# Neural-network predictions for materials that may not exist (not first-principles results)

crystal	symmetry	case	theory	remark	result
glassy titanium magnesium silicon oxide (Ti0.61Mg0.34Si0.05O1.66)	-	-	ML-DFT (r2SCAN)	a learned potential made the glass	estimated band gap (tail states included) 3.0 eV
rhombohedral MgTiO3(10-14) on a SnSe(010) [Cmcm] substrate, fit 2	-	-	ML-r2SCAN+rVV10 with HSE06 band edges	-	E_v(MgTiO3) - E_v(SnSe) -4.1 eV
trigonal Ga3In2N5	P3m1	absolute temperature 300 K	ML-DFT (r2SCAN)	-	isotopically pure lattice thermal conductivity 56 W/(m K)
glassy Te-S-Si (16 at.% S and 14 at.% Si, balance Te)	-	-	ML-r2SCAN+rVV10	a learned potential made the glass	density ρ 4.7 g/cm^3
orthorhombic Ba4AsInO8	Cmmm	As_In–In_As double antisite, charge: 0	ML-DFT (r2SCAN)	-	antisite pair formation energy (nearby sites) 1.5 eV
orthorhombic Mg3Sr19P2O28	Amm2	-	ML-r2SCAN+rVV10	-	bulk modulus B_0 88 GPa
glassy Si23.6B17.8O27.5N31	-	-	ML-r2SCAN with HSE06's shift	a learned potential made the glass; this method failed a lab check	estimated Tauc band gap 4.9 eV
cubic CaSe	Fm-3m	(110) face, from the bulk band edges	ML-hybrid DFT (HSE06)	-	ionisation energy 5.3 eV
crystalline AlVC2 on amorphous Al2O3	-	-	ML-DFT (r2SCAN)	a learned potential made the glass	unrelaxed work of adhesion 2.4 J m⁻²
CdS/GaN on InP(110)	-	-	ML-HSE06 + spin-orbit coupling	this method failed a lab check	E_v(CdS) - E_v(GaN) -0.6 eV
hexagonal Sr2SbO6H3	P-62m	-	ML-DFT (r2SCAN)	-	CBM effective mass 0.5 m0
C14H14IN3	P-1	(001) surface, from the bulk band edges	ML-r2SCAN+rVV10	-	ionisation energy 5.3 eV
IrO2 in contact with 6H-SiC(000-1)	-	-	ML-r2SCAN with HSE06 band edges	this method failed a lab check	Schottky barrier to the conduction band 1.8 eV
orthorhombic Rh3Ni3Sr2	Pmmm	-	ML-DFT (r2SCAN)	-	estimated band gap 0.0 eV
monoclinic Al2GaZn2	C2/m	(001) face	ML-DFT (r2SCAN)	-	work function Φ 4.3 eV
V3Pt on Cd2SeTe(001)	-	-	ML-DFT (r2SCAN)	-	interfacial energy per unit area (γ_int) 1.1 J m⁻²
tetragonal NiLaAsO	P4/nmm	-	ML-DFT (r2SCAN)	-	bulk modulus B_0 90 GPa
rhombohedral Np3BiK4S8	R-3m	-	ML-r2SCAN+rVV10	-	G 27 GPa
tetragonal AgGaS2(101) with a tetragonal Ba2HfS4(110) overlayer	-	-	ML-r2SCAN+rVV10	this method failed a lab check	W_sep 0.7 J m⁻²
orthorhombic PbLi2F4	Pmma	-	ML-DFT (r2SCAN)	-	bulk modulus B_0 57 GPa
monoclinic RaAs4PbF24	C2/c	-	ML-r2SCAN+rVV10	-	G 10 GPa
monoclinic In2Si2S7	C2/m	(001) face, from the bulk band edges	ML-hybrid DFT (HSE06)	-	ionisation energy 7.2 eV
Ni(001) on LiTaO3(10−10) (lithium niobate structure)	-	-	ML-r2SCAN+rVV10	this method failed a lab check	W_sep 1.5 J m⁻²
La2TiN2	C2/m	(010) surface	ML-DFT (r2SCAN)	-	E_ads(H) from r2SCAN -1.0 eV